an ML model of a dielectric-dependent hybrid + SOC predicts that the Ba0.5Sr0.5Sn0.5Ti0.5O3/KTaO3 heterojunction on a (001) SrZrO3 substrate (remark: this method failed a lab check) has a VBM of Ba0.5Sr0.5Sn0.5Ti0.5O3 relative to KTaO3 of -0.2 eV.